Estimated by a model fitted to DFT

Formula; Space group; Case; Method; Remark; Result
4H-SiC; -; complex of B substituting for Si and the F_C substitutional defect at nearest-neighbour separation; surrogate HSE06; -; binding energy of the neutral pair 4.21 eV
wurtzite GaN; -; complex of Sn occupying one Ga site and Na at a site normally held by Ga at nearest-neighbour separation; ML-HSE06; -; binding energy for Na_Ga(-2) + Sn_Ga(+1) → Na_Ga–Sn_Ga(-1) 0.91 eV
C; Fd-3m; Te_C-V_C complex; ML-HSE06; -; binding energy when E_F lies at mid-gap 10.23 eV
rutile titanium dioxide; -; diffusion of interstitial vanadium, q=+2; ML-predicted r2SCAN; -; migration barrier 1.52 eV
wurtzite AlN; P63mc; Ca_Al-C_i complex; ML-predicted HSE06; -; complex binding energy for total charge +1 1.72 eV
monoclinic Ga2O3; -; Mo_Ga-Ti_Ga pair; surrogate HSE06; -; binding energy of the +1 complex 0.06 eV
cubic BAs; F-43m; Ba_B-C_As complex; ML-HSE06; shallow levels aren't counted; ε(+1/0) − E_V 0.08 eV
zinc-blende CdTe; -; Ru atom at an interstitial site in the +3 charge state; estimated r2SCAN; -; hopping barrier for long-range diffusion 0.99 eV
bixbyite In2O3; -; gallium replacing an indium atom next to rhenium substituting for indium; ML-HSE06; -; energy released by the reaction Ga_In(0) + Re_In(+2) → Ga_In–Re_In(+2) 0.13 eV
tetragonal SrTiO3; I4/mcm; substitutional Se on the O site as a nearest neighbour of one Si atom in place of a host Ti atom; ML-HSE06; -; complex binding energy with E_F at mid-gap 0.25 eV
HfO2; -; -6 state of Hf-site Be with an adjacent Hf vacancy, polar orthorhombic; estimated r2SCAN; -; activation energy for migration 1.89 eV
crystalline InGaZnO4, with Ga and Zn ordered in rows; -; nearest-neighbor pair of W at a Ga site and La on the Zn site; ML-predicted HSE06; -; binding energy, neutral complex from neutral partners -0.2 eV
2H-WSe2; P63/mmc; Ga on Se's site next to Mn on W's site; ML-predicted HSE06; -; Fermi-level-dependent binding energy at mid-gap 0.78 eV
rutile GeO2; -; single Cu atom replacing Ge as a nearest neighbour of interstitial Ni; ML-predicted HSE06; shallow levels aren't counted; thermodynamic charge transition level (+1/0) from the valence band 0.64 eV
α-quartz SiO2; P3221; P_Si-S_O complex; ML-estimated HSE06; -; charge-conserving binding energy for P_Si(+1) + S_O(+1) → P_Si–S_O(+2) -1.28 eV
h-BN; P63/mmc; complex of magnesium on the boron site and scandium replacing a boron atom; estimated HSE06; -; pair binding energy at total charge 0 0.91 eV
B4 ZnO; -; complex of carbon in place of one oxygen atom and sodium at a zinc site; ML-HSE06; -; binding energy (positive if they attract) (between neutral defects) 1.64 eV
α-Al2O3; -; first-neighbour pair formed by substitutional Be on the Al site and a single Mg atom replacing Al; ML-HSE06; -; binding energy, neutral complex from neutral partners 0.88 eV
CuAu-I ordered InGaAs2; -; S substituting for As next to Ta in place of one Ga atom, an ordered alloy; ML-predicted HSE06; -; binding energy (positive if they attract) (S_As(+1) + Ta_Ga(+1) → S_As–Ta_Ga(+2)) -0.21 eV
wurtzite BeO; P63mc; C-on-O substitution in the first coordination shell of Li at a site normally held by Be; surrogate HSE06; shallow levels aren't counted; 0/-1 thermodynamic level (from VBM) 4.04 eV
monoclinic ZrO2; P21/c; empty Zr lattice site with Sn occupying one Zr site as its nearest neighbour; ML-predicted HSE06; -; binding energy of the complex formed via Sn_Zr(0) + v_Zr(-2) → Sn_Zr–v_Zr(-2) 0.32 eV
2H-MoS2; -; complex of Al on the Mo sublattice and La on the Mo sublattice at nearest-neighbour separation; ML-estimated HSE06; shallow levels aren't counted; location of ε(-2/-3) above the valence band edge 1.17 eV
hexagonal La2O3; -; complex of arsenic in place of one lanthanum atom and a silicon atom occupying a lanthanum site; ML-estimated HSE06; -; E_B (neutral) 1.14 eV
rhombohedral LaAlO3; -; nearest-neighbour pair of an extra Co atom between lattice sites and one F atom in place of a host O atom; ML-predicted HSE06; -; charge-conserving binding energy for F_O(+1) + Co_i(+2) → F_O–Co_i(+3) -0.27 eV